{"compound": "NiCoZr₂O₆", "space_group": "R3̄", "method": "ML-r²SCAN+U", "remark": "without LO-TO splitting", "top zone-centre optical mode [cm-1]": 671}
{"compound": "HfHgCl₆", "space_group": "C2/c", "method": "ML-r²SCAN+rVV10", "estimated band-gap energy [eV]": 3.17}
{"compound": "Ni₉Co₃H₁₀", "space_group": "Cmcm", "method": "ML-r²SCAN", "ρ(300 K) [μΩ-cm]": 15.5}
{"compound": "SrZr₂OLa₂", "space_group": "Cccm", "method": "ML-r²SCAN", "K_0 [GPa]": 46.7}